Neural-network predictions for real and hypothetical materials:

ML-DFT (r2SCAN) predicts that Mn2Pd3Rh [Pmmm] has an elastic constant (C66) of 102.2 GPa.
ML-DFT (r2SCAN) predicts that Sr2Ca3Zn2 [C2/m] has an elastic constant (C66) of 12.4 GPa.
ML-DFT (r2SCAN) predicts that Sc2NiPt9 [P4/mmm] has an elastic constant (C66) of 112.6 GPa.
ML-DFT (r2SCAN) predicts that La2Ir2Zn3 [C2/m] has an elastic constant (C66) of 25.8 GPa.
ML-DFT (r2SCAN) gives Cu5ZnGa2 [Pmmm] an elastic constant (C66) of 66.4 GPa.
ML-DFT (r2SCAN) gives ZrNb4Mn5 [P4/mmm] an elastic constant (C66) of 53.5 GPa.
ML-DFT (r2SCAN) predicts that Er2RuInC [P4/mmm] has an elastic constant (C66) of 30.1 GPa.
ML-DFT (r2SCAN) gives Lu3NbCuPtS8 [P2] an elastic constant (C66) of 32.5 GPa.
ML-r2SCAN+rVV10 predicts that Cd8Ga6Ni6Te15S5 [P1] has an elastic constant (C66) of 23.2 GPa.
ML-DFT (r2SCAN) gives HfRh2In [I4/mmm] an elastic constant (C66) of 121.3 GPa.
ML-DFT (r2SCAN) gives In2GeAs2 [P2/c] an elastic constant (C66) of 27.4 GPa.
ML-r2SCAN+rVV10 and r2SCAN predicts that Zn3CoHg8Te6Se6 [P1] has an elastic constant (C66) of 17.7 GPa.